Approximate values: calculated results with some random noise added.

When the Al₀.₂₅Ga₀.₇₅N/GaN(0001) heterojunction with an interfacial Bi_N defect (0.95×10¹⁴ cm⁻²) is treated with approximate r²SCAN, the energy to transfer the dopant from the GaN interior to the interface is about -0.09 eV.
The approximate r²SCAN functional places the energy to transfer the dopant from the In₀.₂₅Ga₀.₇₅N interior to the interface for interfacial Sn occupying Ga or In lattice sites in the In₀.₂₅Ga₀.₇₅N/GaN(0001) heterostructure (0.95×10¹⁴ cm⁻²) at -0.1 eV.
The approximate HSE06 prediction for the E_seg (from bulk Si) of Cu as an interstitial at the interface of Si0.5Ge0.5 on Si(111) (1.95×10¹⁴ per cm²) (remark: another sort of site lies lower; the alloy is an ordered stand-in) is -0.02 eV.
Method: approximate r²SCAN; property: energy to transfer the dopant from the AlN interior to the interface; structure: interfacial Fe occupying Al or Ga lattice sites in the AlN/GaN(0001) heterostructure (2.85×10¹⁴ cm⁻²); value: 0.1 eV.
The approximate r²SCAN value of the energy to transfer the dopant from the In₀.₅Ga₀.₅P interior to the interface for substitutional Sn on the Al, Ga or In site at the In₀.₅Al₀.₅P/In₀.₅Ga₀.₅P(001) heterointerface (1.55×10¹⁴ cm⁻²) is 0.05 eV.
Note on Li (interstitial) at the boundary between the Si₀.₇₅Ge₀.₂₅ layer and the underlying Si(110) (0.6×10¹⁴ cm⁻²) (remark: the alloy is an ordered stand-in): E_seg (from bulk Si) with approximate r²SCAN is -0.1 eV.
For Sb in place of Ge at the interface of GaAs on Ge(001) (1.55×10¹⁴ per cm²), we find the approximate r²SCAN E_seg (from bulk Ge) to be -0.06 eV.
Approximate r²SCAN energy to transfer the dopant from the Al₀.₂₅Ga₀.₇₅As interior to the interface for Be in place of Al or Ga at the interface of Al0.25Ga0.75As on GaAs(001) (1.56×10¹⁴ per cm²): about -0.05 eV.
The energy to transfer the dopant from the In₀.₅Ga₀.₅As interior to the interface for Sb in place of As or P at the interface of In0.5Ga0.5As on InP(001) (0.72×10¹⁴ per cm²), according to approximate r²SCAN, is -0.03 eV.
Q: What is the approximate HSE06 energy to transfer the dopant from the GaN interior to the interface for the In₀.₂₅Ga₀.₇₅N/GaN(0001) heterojunction with an interfacial Cu interstitial (2.85×10¹⁴ cm⁻²)? A: about -0.37 eV.
Our approximate r²SCAN estimate of the energy to transfer the dopant from the InP interior to the interface for interfacial Mg occupying Al or In lattice sites in the In₀.₅Al₀.₅As/InP(001) heterostructure (0.72×10¹⁴ cm⁻²) is about 0.0 eV.
Applied to C in place of Ge or Si at the interface of Si0.5Ge0.5 on Si(001) (1.69×10¹⁴ per cm²) (remark: the alloy is an ordered stand-in), approximate r²SCAN gives the E_seg (from bulk Si) as about -0.06 eV.
For Zn substituting for Ge or Si at the Si/Si₀.₇₅Ge₀.₂₅(001) interface (1.66×10¹⁴ cm⁻²) (remark: the alloy is an ordered stand-in), the E_seg (from bulk Si) expected from approximate HSE06 is about -0.2 eV.
If approximate HSE06 is used for interfacial Sb occupying As or P lattice sites in the In₀.₅Al₀.₅As/InP(001) heterostructure (1.43×10¹⁴ cm⁻²), the resulting energy to transfer the dopant from the InP interior to the interface is about 0.0 eV.
